Surrogate-model predictions

Crystal; Symmetry; Case; Functional; Result
4H-SiC; P63mc; Ga on C's site next to vanadium (V, which isn't a vacancy) on Si's site; ML-predicted HSE06 hybrid DFT; association energy for Fermi level at the conduction band minimum (isolated defects minus complex) -0.29 eV
monoclinic HfO2; P21/c; vacancy of Hf next to interstitial O; surrogate HSE06 hybrid DFT; association energy for v_Hf^4- + O_i^2- ⇌ (v_Hf–O_i)^6- (isolated defects minus complex) -0.61 eV
wurtzite GaN; P63mc; As on N's site next to interstitial F; surrogate HSE06 hybrid DFT; association energy for neutral defects (isolated defects minus complex) 0.71 eV
HfZrO4; Pc; Sc on Hf's site next to interstitial Na, an ordered alloy; ML-predicted HSE06 hybrid DFT; association energy for Fermi level at the host's own trapped hole's level (isolated defects minus complex) 0.09 eV